Hf2RhSn (Fm-3m); ML-DFT-r2SCAN; imaginary part of the interband dielectric function at 0.75 eV: 37.5
Pd4CoGeBi (P4/m); ML-DFT-r2SCAN; imaginary part of the interband dielectric function at 0.5 eV: 63
niobium zinc boride NbZnB3 (Cmcm, orthorhombic); ML-DFT-r2SCAN; imaginary part of the interband dielectric function at 3 eV: 17.7
Ba2Bi (R-3m); ML-r2SCAN+rVV10; vibrational Helmholtz free energy at 600 K: -305 meV atom⁻¹
neodymium zinc gallium sulfide Nd3ZnGaS7 (P63, hexagonal); ML-DFT-r2SCAN; vibrational Helmholtz free energy at 298 K: -14 meV atom⁻¹
CuZn(110)/scandium disilicate (111) stack; ML-r2SCAN+rVV10 (remark: this method failed a lab check); work of adhesion (capped at twice the metal surface energy): 0.65 J/m^2
PuO2(SeO4) (C2/m, monoclinic); ML-r2SCAN+rVV10; cohesive energy E_c: 4.61 eV per atom
intermetallic TaCuGa (I4/mmm, tetragonal); ML-DFT-r2SCAN; ρ × λ (worst axis): 20.4 ×10⁻¹⁶ Ω m²